Surrogate-model predictions

## hexagonal HfB2(10-11)/cubic PbTe(100) junction
estimated r2SCAN+rVV10 results
remark: this method failed a lab check: work of separation
interfacial work of separation: 1.53 J m-2